Estimated by a model fitted to DFT

Compound; Functional; Work of separation [J/m²]
Cmcm Hf3AlN(001) on P63/mmc La(0001); surrogate r2SCAN+rVV10; 2.36
BaSe3(101) [P-42_1m]/SrGeTeO6(11-22) [P312]; surrogate r2SCAN+rVV10; 1.03
VNi3(101) [I4/mmm]/V3Ge(100) [Pm-3n]; surrogate r2SCAN+rVV10; 4.81
W(100) [Pm-3n]/V(110) [Im-3m]; surrogate r2SCAN+rVV10; 6.04